* Al$_{0.6875}$Ga$_{0.3125}$P–AlAs$_{0.8125}$P$_{0.1875}$ heterointerface, coherently strained to (001)-oriented GaAs: ML-HSE06+SOC (remark: this method failed a lab check) electron barrier from the first layer into the second 0.20 eV
* amorphous 38.7SnO$_{2}$·34.4ZnO·19.4GeO$_{2}$·7.5Ga$_{2}$O$_{3}$: ML-r²SCAN+rVV10 (remark: a learned potential made the glass) formation energy -1.74 eV/atom
* amorphous 66.7HfO$_{2}$·25.8Y$_{2}$O$_{3}$·7.5TiO$_{2}$: ML-r²SCAN+rVV10 (remark: a learned potential made the glass) density 7.47 g/cm³
* InGaP2 (R3m), Ga migration by the interstitial mechanism, charge: 3, path: the easiest: ML-r²SCAN+rVV10 on a learned potential's paths migration barrier 1.02 eV
* W$_{3}$BeEr$_{6}$S$_{11}$ (Amm2): ML-r2SCAN meta-GGA (remark: 4f levels left out) estimated band gap 0.73 eV
* Ce$_{5}$C$_{2}$Cl$_{9}$ (P$\bar{1}$): ML-r²SCAN+rVV10 formation energy -2.26 eV/atom
* Ti9O17 (P-1): ML-r2SCAN meta-GGA static dielectric constant 56.6
* ZnGe$_{2}$Cl$_{6}$ (P$\bar{3}$1m), (0001) face: ML-r²SCAN+rVV10 ionization potential 6.91 eV
* amorphous 93.6SiO$_{2}$·4.3Al$_{2}$O$_{3}$·2.1La$_{2}$O$_{3}$: ML-r2SCAN meta-GGA (remark: a learned potential made the glass) formation energy -2.96 eV/atom
* Ca3La3Mg4Ag2 (P2), (110) surface: ML-r2SCAN meta-GGA surface energy 0.76 J/m2
* Ir$_{2}$WZr$_{3}$ (P4/mmm): ML-r2SCAN meta-GGA estimated band gap 0.00 eV
* Ra3Si2O9 (R-3m), neutral O vacancy, O-rich: ML-r2SCAN meta-GGA formation energy 0.36 eV
* PdRhSc$_{2}$ (Fm$\bar{3}$m): ML-r2SCAN meta-GGA estimated band gap 0.00 eV
* amorphous 55.7ZrO$_{2}$·35HfO$_{2}$·9.3Nb$_{2}$O$_{5}$: ML-r2SCAN meta-GGA (remark: a learned potential made the glass) static dielectric constant 22.3
* amorphous Ge18S11Te71: ML-r²SCAN+D3 (remark: a learned potential made the glass) estimated gap without tail states 1.02 eV
* Ho2Hf2O7 (Fd-3m), (100) surface, from the bulk band edges: ML-r2SCAN meta-GGA (remark: 4f levels left out) ionization potential 5.05 eV
* Mg2ZrN (P63/mmc), neutral Zr vacancy, Zr-rich: ML-r2SCAN meta-GGA formation energy 3.28 eV
* Sn$_{2}$LiKTe$_{3}$ (Pmn2$_{1}$): ML-HSE06 hybrid DFT electronic permittivity 12.4
* a-As$_{14}$Sb$_{11}$Te$_{75}$: ML-r²SCAN+rVV10 (remark: a learned potential made the glass) Young's modulus 19.9 GPa
* MoAlMn$_{3}$N$_{5}$ (P3m1): ML-HSE06 hybrid DFT electronic permittivity 8.4
* NiS (11$\bar{2}$0) [R3m] on top of TbMg (100) [Pm$\bar{3}$m]: ML-r²SCAN+rVV10 (remark: this method failed a lab check) work of separation 4.19 J/m²
* InAs–Al$_{0.125}$Ga$_{0.875}$As$_{0.5}$Sb$_{0.5}$ heterointerface, coherently strained to (001)-oriented InP: ML-HSE06+SOC (remark: this method failed a lab check) hole barrier from the first layer into the second -0.18 eV
* VPd3 on Si(111): ML-r2SCAN meta-GGA interface energy -0.98 J/m²
* Si$_{13}$H$_{11}$F$_{6}$Br$_{4}$P (P1): ML-HSE06 hybrid DFT estimated band gap 3.50 eV
* Mo$_{3}$Zr (Immm), (0 1 1) face: ML-r2SCAN meta-GGA surface energy 2.85 J/m2
* amorphous Si64Mg22B14 oxynitride with 50% N: ML-r²SCAN with HSE06's shift (remark: a learned potential made the glass; this method failed a lab check) estimated Tauc gap 5.10 eV
* CuGa2 on InP(110): ML-r²SCAN with HSE06 band edges (remark: this method failed a lab check) electron barrier 0.40 eV
* ordered Na$_{0.25}$Cs$_{0.5}$K$_{0.25}$Cl (P2/m): ML-r²SCAN+rVV10 hole mass 3.6 m_e
* Rh$_{2}$Pt$_{5}$Ru$_{5}$ (Cm): ML-r2SCAN meta-GGA bulk modulus 301 GPa
* LaAuBi2 (P4/nmm): ML-r²SCAN+rVV10 plasma frequency 4.49 eV
* InNi$_{4}$Sb (Cmcm), (0 0 1) face: ML-DFT (PBEsol) surface energy 1.35 J/m2
* Na4Ho3BiTe8 (R-3m), Bi and Ho on each other's sites, charge: 0: ML-r²SCAN+rVV10 energy to exchange two nearby atoms 0.00 eV